Machine-learning estimates, not calculations

Within ML-estimated r2SCAN+rVV10, KLaS2 (10-14) covered by TaN (11-20) [P-62m] (remark: this method failed a lab check: work of separation) is found to have a work of separation of 0.74 J m⁻².
DyNiSb (110) covered by Cu2SnTe3 (010) was studied in ML-estimated r2SCAN+rVV10 (remark: this method failed a lab check: work of separation), where its work of separation equals 1.43 J m⁻².
CoSn (20-21) covered by Ru (10-11) was studied in ML-estimated r2SCAN+rVV10, where its work of separation equals 4.13 J m⁻².
Within ML-estimated r2SCAN+rVV10, Ca (111) covered by HfH2 (112) is found to have a work of separation of 1.58 J m⁻².
KO (110) covered by Li3Sb (110) was studied in ML-estimated r2SCAN+rVV10, where its work of separation equals 0.95 J m⁻².
Within ML-estimated r2SCAN+rVV10, Fd-3m LiZn(111) on R-3m RbNdSe2(0001) (remark: this method failed a lab check: work of separation) is found to have a work of separation of 0.49 J m⁻².
BaI2 (001) covered by Na (110) was studied in ML-estimated r2SCAN+rVV10 (remark: this method failed a lab check: work of separation), where its work of separation equals 0.3 J m⁻².
Within ML-estimated r2SCAN+rVV10, Cmcm YGe3(010) on Fm-3m Co2FeAl(110) is found to have a work of separation of 3.62 J m⁻².
Cmc21 SrBi2Ta2O9(100) on F-43m AlAs(100) was studied in ML-estimated r2SCAN+rVV10, where its work of separation equals 2.89 J m⁻².
C2/c Pd5B2(100) on I4/mcm Ta5Si3(101) was studied in ML-estimated r2SCAN+rVV10, where its work of separation equals 4.31 J m⁻².
Within ML-estimated r2SCAN+rVV10, ZnTe (110) covered by AgInSe2 (110) is found to have a work of separation of 0.88 J m⁻².
Within ML-estimated r2SCAN+rVV10, ε-GaSe (0001) covered by NaTmS2 (0001) is found to have a work of separation of 0.29 J m⁻².
Within ML-estimated r2SCAN+rVV10, LiC (011) covered by LaZn (100) (remark: this method failed a lab check: work of separation) is found to have a work of separation of 1.12 J m⁻².
ZnV2O6 (001) covered by SrO (100) was studied in ML-estimated r2SCAN+rVV10, where its work of separation equals 0.75 J m⁻².
LiBr (100) covered by WSe2 (0001) was studied in ML-estimated r2SCAN+rVV10, where its work of separation equals 0.27 J m⁻².
RuP2 (001) covered by Ba3Nb2O8 (01-12) was studied in ML-estimated r2SCAN+rVV10, where its work of separation equals 0.97 J m⁻².
Within ML-estimated r2SCAN+rVV10, Sb2S3 (100) covered by ZnSiAs2 (100) is found to have a work of separation of 0.61 J m⁻².
Within ML-estimated r2SCAN+rVV10, Ti3AlN (110) covered by NbAs (103) is found to have a work of separation of 3.68 J m⁻².
Within ML-estimated r2SCAN+rVV10, SrBi2O4 (100) covered by Zr5Te6 (10-11) (remark: this method failed a lab check: work of separation) is found to have a work of separation of 0.42 J m⁻².
Within ML-estimated r2SCAN+rVV10, the Rh (001)/MoSi2 (110) interface (remark: this method has passed no lab check, and failed one on pairs that react) is found to have a work of separation of 5.12 J m⁻².
Within ML-estimated r2SCAN+rVV10, Pt3Sn(111) on Al-ended Nb2AlC(0001) (211 MAX structure) (remark: this method has passed no lab check, and failed one on pairs that react) is found to have a work of separation of 3.96 J m⁻².
Within ML-estimated r2SCAN+rVV10, Mo5Si3 (101) covered by HfB2 (0001) is found to have a work of separation of 4.93 J m⁻².
Cu (111) covered by Al (100) was studied in ML-estimated r2SCAN+rVV10, where its work of separation equals 3.05 J m⁻².
Within ML-estimated r2SCAN+rVV10, YSF (0001) covered by Zr5Al3C (0001) (remark: this method failed a lab check: work of separation) is found to have a work of separation of 1.44 J m⁻².